Estimates, from a fitted model

Columns: ML-estimated volume per atom [Å³]; ML-estimated thermal conductivity k [W/(cm K)]; ML-estimated highest zone-center phonon frequency [cm-1]; ML-estimated modulus of compression [GPa]
HgCo3N: 11.58 0.096 594 180
PrGeIr: 20.6 0.0481 238 127
K<sub>4</sub>ZnO<sub>3</sub>: 19.72 0.0208 507 37.6
Zn<sub>2</sub>SnAsP: 21.1 0.0228 307 62
Ag<sub>3</sub>BS<sub>3</sub>: 18.95 0.00485 838 34.9
H9Si2C4Br2NO2: 13.17 0.0161 3105 11.3
FeP<sub>2</sub>H<sub>6</sub>NO<sub>8</sub>: 9.57 0.0159 3030 38.4
Ho<sub>0.8</sub>La<sub>7.2</sub>Nb<sub>7</sub>S<sub>22</sub>: 21.1 0.0133 391 88
CaCuSe4O10: 14.54 0.0186 891 36.8
Sc0.9Sm0.1As (Fm-3m): 20.9 0.072 267 87
Er<sub>2</sub>Mn<sub>3</sub>Cu<sub>9</sub>P<sub>7</sub>: 14.23 0.0235 352 113
P4Te3I2: 31.1 0.0155 476 19.5
Ti<sub>1.0122</sub>V<sub>4.0488</sub>Ge<sub>2.356</sub>Al<sub>0.583</sub>: 14.39 0.0473 403 163
Cr6GdO11Rb: 11.19 0.0379 732 181
Hg3Te1.8Se0.2F2: 23.4 0.00448 319 38.8
Rb<sub>4</sub>Ba<sub>3</sub>Zn<sub>2</sub>SO<sub>10</sub>: 18.21 0.0093 885 56
TiH<sub>4</sub>C<sub>2</sub>: 8.47 0.058 2742 31.7
RbDyW<sub>2</sub>O<sub>8</sub>: 13.61 0.0258 930 108
SeYSn2S6: 23.8 0.0159 360 34.4
I<sub>6</sub>NClO<sub>2</sub>F<sub>4</sub>: 24.7 0.0065 1006 13.7
Mg13Ga3: 21.3 0.420 290 42.3
CuB2P2H6Cl12: 19.61 0.0116 2293 10.2
NaAs<sub>4</sub>F<sub>13</sub>: 15.54 0.0093 685 15.4
La5Ba0.56Sn2.44I: 33.5 0.0068 169 47.3
Mg3AuO3F3: 11.26 0.0373 704 107
V<sub>2</sub>Pt: 14.16 0.117 309 237
RbCu<sub>2</sub>Cl<sub>3</sub>: 24.9 0.00372 255 17.8
C<sub>12</sub>H<sub>28</sub>F<sub>4</sub>CoBr<sub>2</sub>O<sub>2</sub>: 9.56 0.0177 3241 11.4
SmIn5Ni3: 19.08 0.254 234 96
VIBr (Cmc2<sub>1</sub>): 28.7 0.0143 263 20.6
NaGdW<sub>2</sub>O<sub>8</sub>: 12.81 0.0293 904 107
Ba<sub>4</sub>Ge<sub>3</sub>Br<sub>2</sub>: 33.6 0.0331 199 33.0